Properties predicted by machine learning for known or invented materials:

With ML-r2SCAN meta-GGA, we obtain for tetragonal terbium yttrium palladium selenide (Tb₆Y₄Pd₁₈Se₉) (space group I4/m) a bulk modulus of 102 GPa.

Calculations on monolayer HfSe2 on VTe2 with ML-r2SCAN+rVV10 with HSE06 band edges (remark: this method failed a lab check) yield an electron barrier of 0.3 eV.

Calculations on an Al₀.₈₁₂₅Ga₀.₁₈₇₅As₀.₅P₀.₅/In₀.₁₂₅Al₀.₈₇₅As₀.₈₁₂₅P₀.₁₈₇₅ heterostructure on a (110) InAs₀.₅P₀.₅ substrate with ML-HSE06 + SOC (remark: this method failed a lab check) yield a hole barrier from the first layer into the second of 0.0 eV.

With ML-r2SCAN+rVV10, we obtain for monoclinic C₁₂H₁₂AgN₂O₆ (space group Cc) a predicted band gap of 1.6 eV.

With ML-GGA-PBEsol, we obtain for a (130) slab of tetragonal zirconium nickel molybdenum phosphide (Zr₄Ni₉Mo₂P₃) (space group I4) a surface energy of 2.4 J/m2.

With ML-r2SCAN+rVV10 with HSE06 band edges, we obtain for cubic LaCd (111)/rhombohedral InGaZnO₄ (11-20) (remark: this method failed a lab check) an electron barrier of -0.2 eV.

Calculations on glassy Ti₃₄Si₂₆N₄₀ (ρ = 3.314 g/cm³) with ML-r2SCAN meta-GGA (remark: a learned potential made the glass) yield a static dielectric constant of 15.

Calculations on a (100) slab of tetragonal TiAl₁₄ intermetallic (space group P4₂/mnm) with ML-GGA-PBEsol yield a surface energy of 1.1 J/m2.

Calculations on monoclinic iron silicide (Fe₆Si₅) (space group C2/m) with ML-r2SCAN meta-GGA yield a plasma frequency of 2.4 eV.

With ML-r2SCAN meta-GGA, we obtain for hexagonal Y₃Rh₂PdAl₃ intermetallic (space group P-62m) a bulk modulus of 110 GPa.

With ML-r2SCAN meta-GGA, we obtain for K2UWTa2O12 (space group P2) a mean lattice thermal conductivity with one isotope of each element at 300 K by the Boltzmann equation in r2SCAN of 1.5 W/(m K).

Calculations on Li4Bi12Pd3Pb (space group Pm) with ML-r2SCAN+rVV10 yield a shear modulus of 14 GPa.